Estimates, from a fitted model

For each compound: ML-estimated band gap [eV]; ML-estimated enthalpy of formation [eV/atom]; ML-estimated thermal conductivity [W/(cm K)]; ML-estimated mean atomic volume [Å³/atom]
KBiGeSe4: 1.45 -0.60 0.0058 29.6
BiW2ClO7: 3.10 -1.92 0.0151 14.72
AsS0.94Se0.06I: 1.95 -0.19 0.0109 29.1
TbMg3P3: 1.32 -1.06 0.0351 21.5
Na10Sn6WO14: 2.53 -1.76 0.0174 17.22
Sr4Ga2Sc2In2Te13: 0.99 -1.16 0.0061 32.5
Na4Er4Cu2Ge3Se15: 1.81 -1.19 0.0073 24.1
P21 Fe(ClO3)2: 3.12 -0.38 0.0284 14.82
Rb0.05Cs1.95NbAgS4: 2.65 -1.15 0.0068 32.2
RbI0.01Br0.99: 6.97 -2.03 0.0250 41.0
Ca2Sn0.8Si0.2S4: 2.53 -1.61 0.0158 25.5
EuFe2BiO6: 1.89 -2.06 0.0310 12.10
Ga4Bi2Se9: 1.40 -0.58 0.0089 26.1
Sn0.32As0.68Se: 1.01 -0.25 0.0095 24.8
LiSm3TmF13: 9.39 -4.23 0.0174 12.79
Sm1.51Tm0.49O3: 4.84 -3.81 0.0344 15.41
Ag2MnSnTe4: 0.78 -0.24 0.0088 31.9
La1.88Ce0.12GeTe5: 0.47 -1.21 0.0069 31.5
ZnO0.9Te0.1: 2.37 -1.67 0.075 13.25
N7Sc2Ta3: 1.23 -1.51 0.064 10.84
Al3TlS5: 3.38 -1.19 0.0112 23.8
LaTa7O19: 4.23 -3.18 0.0254 12.41
TiTaN3: 1.30 -1.33 0.072 10.73
P-1 Mn2Si3PbO9: 3.83 -2.60 0.0179 12.66